# A fitted model's guesses for materials that may not exist

ML-r²SCAN with HSE06's shift run on a-La-Si-Ti-O-N (cation ratio La:Si:Ti = 71:26:3, N/(N+O) = 0.21) (remark: a learned potential made the glass; this method failed a lab check) finished: estimated Tauc gap = 3.8 eV
ML-r²SCAN with HSE06's shift run on amorphous Hf43Y25Al20Ge12 oxide (remark: a learned potential made the glass; this method failed a lab check) finished: estimated Tauc gap = 5.5 eV